Properties predicted by machine learning (not first-principles results).

amorphous La60Zr21Hf19 oxide by ML-r2SCAN+rVV10 (remark: a learned potential made the glass) => density 6.66 g/cm^3
Co$_{10}$Cu$_{29}$Ir$_{15}$Ti$_{46}$ metallic glass by ML-DFT (r2SCAN) (remark: a learned potential made the glass) => density 8.71 g/cm^3
Cu$_{36}$Ni$_{38}$P$_{26}$ metallic glass by ML-DFT (r2SCAN) (remark: a learned potential made the glass) => density 7.56 g/cm^3
a-Sn$_{0.4}$Ga$_{0.29}$In$_{0.19}$Zr$_{0.12}$O$_{1.76}$ by ML-r2SCAN+rVV10 (remark: a learned potential made the glass) => density 6.18 g/cm^3
a-Ti$_{0.61}$Hf$_{0.34}$La$_{0.05}$O$_{1.975}$ by ML-r2SCAN+rVV10 (remark: a learned potential made the glass) => density 6.06 g/cm^3
a-Se$_{9}$Te$_{77}$Zn$_{14}$ by ML-r2SCAN+rVV10 (remark: a learned potential made the glass) => density 5.55 g/cm^3
amorphous Hf95Zr5 oxynitride with 44% N by ML-r2SCAN+rVV10 (remark: a learned potential made the glass) => density 9.86 g/cm^3
amorphous Co72Nb16Y7Si5 by ML-DFT (r2SCAN) (remark: a learned potential made the glass) => density 8.13 g/cm^3